Rough figures, taken from calculations and perturbed at random.

For interstitial H next to interstitial O in 4H-SiC (P63mc), the charge-state transition level (-1/+1) referenced to the VBM at the approximate r²SCAN level of theory is about 2.39 eV.
According to approximate r²SCAN, the charge-state transition level (-1/0) referenced to the VBM for substitutional Nb on the Zr site adjacent to F in an interstitial position in monoclinic ZrO2 (#14) (remark: Nb_Zr–F_i can rearrange into a lower defect) equals 2.94 eV.
Property: charge-state transition level (0/+1) referenced to the VBM; system: a Si monovacancy in zinc blende SiGe (#216, atomically ordered alloy); approximate r²SCAN value: 0.1 eV.
The short answer is that the approximate PBE0 charge-state transition level (+1/+3) referenced to the VBM for substitutional C on the O site adjacent to substitutional Sc on the Zr site in monoclinic ZrO2 (#14) (remark: C_O–Sc_Zr(+3) has rearranged away from the named sites) is about 3.8 eV.
Approximate PBE0 predicts the charge-state transition level (-1/0) referenced to the VBM for substitutional Ca on the Al site in AlN to be about 1.23 eV.
The approximate HSE06 result for the charge-state transition level (0/+1) referenced to the VBM of substitutional Hf on the Al site in θ-Al2O3 (#12) is about 5.74 eV.
As for substitutional C on the N site adjacent to substitutional Si on the Ga site in GaN, the charge-state transition level (0/+1) referenced to the VBM with approximate HSE06 comes out at about -0.15 eV.
Estimated charge-state transition level (0/+2) referenced to the VBM for substitutional N on the O site adjacent to Li in an interstitial position in monoclinic HfO2 (#14) (approximate r²SCAN): about 0.39 eV.
For a system consisting of substitutional Al on the Sc site adjacent to an O monovacancy in C-type Sc2O3, the approximate PBE0 charge-state transition level (0/+1) referenced to the VBM is 4.98 eV.
The approximate HSE06 functional places the charge-state transition level (-2/-1) referenced to the VBM for substitutional N on the O site adjacent to substitutional Ta on the Hf site in HfZrO4 (#7, atomically ordered alloy) at 5.07 eV.
This section concerns substitutional N on the O site adjacent to a Zn monovacancy in InGaZnO4 (#10, atomically ordered alloy) (remark: N_O–v_Zn(+3) can rearrange into a lower defect; the host may rearrange around N_O–v_Zn(+3); N_O–v_Zn(+2) can rearrange into a lower defect; the host may rearrange around N_O–v_Zn(+2); N_O–v_Zn can rearrange into a lower defect), whose charge-state transition level (+2/+3) referenced to the VBM in approximate PBE0 is about 2.20 eV.
